{"formula": "Zn2CrO3", "sg": "Cmc21", "xc": "ML-r2SCAN", "minimum unscreened plasma frequency [eV]": 0.3}
{"formula": "MoSi", "sg": "I4₁/amd", "xc": "ML-r2SCAN", "minimum unscreened plasma frequency [eV]": 2.8}
{"formula": "Ba₂SrAu", "sg": "Cmcm", "xc": "ML-r2SCAN", "minimum unscreened plasma frequency [eV]": 1.9}
{"formula": "ordered Hf₁.₅Zr₂.₅C", "sg": "Ibam", "xc": "ML-r2SCAN", "minimum unscreened plasma frequency [eV]": 2.1}